Machine-learning estimates, not calculations

estimated HSE06 predicts that a pair made of vanadium at an interstitial site and Nb incorporated on the Hf sublattice in monoclinic hafnia (P2_1/c) has an Eb ((Nb_Hf-vanadium_i)^{2-} formed from Nb_Hf^{1-} + vanadium_i^{1-}, isolated defects minus complex) of 0.4 eV.
ML-estimated HSE06 gives a pair made of vanadium incorporated on the Si sublattice and Sb incorporated on the C sublattice in 4H-silicon carbide (P6_3mc) an Eb ((Sb_C-vanadium_Si)^{0} formed from Sb_C^{1+} + vanadium_Si^{1-}, isolated defects minus complex) of 1.27 eV.
ML-estimated HSE06 gives a pair made of vanadium at an interstitial site and S incorporated on the N sublattice in wurtzite gallium(III) nitride (P6_3mc) (remark: shallow levels aren't counted) a trap level Et − Ev (1+/2+) of 2.29 eV.
estimated HSE06 gives a pair made of S incorporated on the O sublattice and P incorporated on the O sublattice (S_O–P_O) in rutile germania (remark: shallow levels aren't counted) a trap depth Ec − Et (3+/5+) of 2.92 eV.
ML-HSE06 gives a pair made of Ni at an interstitial site and Ba incorporated on the Zr sublattice (Ni_i–Ba_Zr) in monoclinic zirconium dioxide an Eb ((Ba_Zr-Ni_i)^{1+} formed from Ba_Zr^{1-} + Ni_i^{2+}, isolated defects minus complex) of 1.15 eV.
ML-estimated HSE06 gives W on Hf's site next to a vacancy of O in HfZrO4 (Pc) (an ordered alloy) an Eb (Fermi level at the conduction band minimum, isolated defects minus complex) of 0.92 eV.
surrogate HSE06 predicts that a pair made of Ni at an interstitial site and a Ga vacancy (Ni_i–V_Ga) in monoclinic gallium(III) oxide (remark: shallow levels aren't counted) has a trap depth Ec − Et (1+/2+) of 3.44 eV.
estimated HSE06 predicts that a pair made of Mn incorporated on the Al sublattice and C incorporated on the N sublattice (Mn_Al–C_N) in w-aluminum nitride has an Eb ((C_N-Mn_Al)^{0} formed from C_N^{0} + Mn_Al^{0}, isolated defects minus complex) of 1.32 eV.
estimated HSE06 gives a pair made of Cl at an interstitial site and a substitutional In dopant (Cl_i–In_Ge) in diamond-cubic germanium an Eb ((In_Ge-Cl_i)^{0} formed from In_Ge^{1-} + Cl_i^{1+}, isolated defects minus complex) of 0.59 eV.
ML-estimated HSE06 predicts that Hf migration by the interstitial mechanism in Si3N4 (P63/m) (β-phase, charge +4) has a migration barrier of 0.81 eV.
ML-predicted HSE06 predicts that Ga migration by the interstitial mechanism in WS2 (P63/mmc) (bulk 2H, charge +1) has a migration barrier of 1.25 eV.
ML-predicted HSE06 gives a pair made of H at an interstitial site and W incorporated on the Al sublattice (H_i–W_Al) in α-aluminum oxide an Eb ((W_Al-H_i)^{3+} formed from W_Al^{2+} + H_i^{1+}, isolated defects minus complex) of -0.75 eV.
ML-estimated HSE06 predicts that a pair made of a substitutional Sc dopant and a substitutional Be dopant (Sc_C–Be_C) in cubic diamond (carbon) has an Eb ((Be_C-Sc_C)^{1+} formed from Be_C^{0} + Sc_C^{1+}, isolated defects minus complex) of 5.74 eV.
surrogate HSE06 gives a pair made of Y incorporated on the B sublattice and F incorporated on the N sublattice (Y_B–F_N) in boron nitride (BN) (F-43m) an Eb (neutral defects, isolated defects minus complex) of 2.41 eV.
ML-estimated HSE06 predicts that a pair made of Sc incorporated on the In sublattice and Cu incorporated on the In sublattice (Sc_In–Cu_In) in bixbyite indium(III) oxide has an Eb ((Cu_In-Sc_In)^{2-} formed from Cu_In^{2-} + Sc_In^{0}, isolated defects minus complex) of 0.03 eV.
estimated HSE06 gives a pair made of Cl at an interstitial site and N incorporated on the O sublattice (Cl_i–N_O) in anatase (titania) an Eb (neutral defects, isolated defects minus complex) of 1.54 eV.